Estimates for ideal, clean interfaces

- HoS(100)/TiC(100) stack: ML-r²SCAN+rVV10 work of separation 1.4 J/m²
- Mo$_{2}$C(010)/TaGe$_{2}$(10-11) stack: ML-r²SCAN+rVV10 work of separation 3.75 J/m²
- TiO(001)/MoSi$_{2}$(101) stack: ML-r²SCAN+rVV10 work of separation 2.3 J/m²
- Pt(110)/ilmenite-type CaSnO$_{3}$(01-12) stack: ML-r²SCAN+rVV10 (remark: this method failed a lab check: work of separation) work of separation 1.64 J/m²
- NdMg$_{2}$(110)/ScGe(001) stack: ML-r²SCAN+rVV10 work of separation 1.86 J/m²
- Cmcm YGe(001) on I4/mmm Ba2ZnN2(101): ML-r²SCAN+rVV10 (remark: this method failed a lab check: work of separation) work of separation 1.05 J/m²
- P63/mmc AlTi4N3(0001) on Fd-3m TiW(110) [bcc (110)]: ML-r²SCAN+rVV10 work of separation 4.79 J/m²
- VIr$_{3}$(100)/Bi$_{2}$Ir$_{2}$O$_{7}$(100) stack: ML-r²SCAN+rVV10 work of separation 3.39 J/m²
- IrO$_{2}$(100)/Sr$_{3}$GaN$_{3}$(10-11) stack: ML-r²SCAN+rVV10 (remark: this method failed a lab check: work of separation) work of separation 1.63 J/m²
- LaNi$_{2}$(111)/FeAl$_{3}$Si$_{2}$(001) stack: ML-r²SCAN+rVV10 work of separation 2.89 J/m²
- Pt$_{3}$Ge(101)/Ta(100) stack: ML-r²SCAN+rVV10 work of separation 4.95 J/m²
- MnIr(101)/tetragonal YSi$_{2}$(001) stack: ML-r²SCAN+rVV10 work of separation 3.61 J/m²